Neural-network predictions for known or invented materials (not calculations):

compound & space group & theory & colour CIELAB (L*) \\
\hline
La₅S₄ & R3̄m & ML-DFT (r2SCAN) & 67.0 \\
Ag3Sr2YbBi3 & Amm2 & ML-r²SCAN+rVV10 & 73.8 \\